Source of all values: a machine-learned model estimating the named method's output, not calculations or measurements. Some random noise has been added.

In this work, the neutral-pair binding energy for the first-neighbour pair formed by interstitial C and interstitial F in SiC (F-43m) at the ML-HSE06 level is 1.9 eV.
If ML-HSE06 is used for a complex of one vacancy and one Se and two B on adjoining lattice sites in silicon, the resulting full dissociation energy (cost of separating the cluster into a vacancy and individual dopants, all neutral) is 4.3 eV.
The ML-HSE06 prediction for the pair binding energy (energy of the isolated neutral defects minus that of the neutral pair) of the nearest-neighbour configuration of the Zn adatom and substitutional Si on the Mo site in monolayer MoTe2 is 2.71 eV.
Evaluating the binding energy (neutral pair relative to its separate neutral parts, positive if bound) for Y2O3 containing one Sc atom in an interstitial position and a single Nb interstitial as nearest neighbours with ML-HSE06 gives about 0.35 eV.
With ML-r2SCAN+rVV10, the relaxed separation work (lower of the values for leaving the impurity on the film or on the substrate) for the AgMg(110)-on-rutile-type IrO2(100) interface carrying S at a dose of 5.9e14 cm^-2 (remark: this method has passed no lab check, and failed one on pairs that react) is 2.49 J/m².
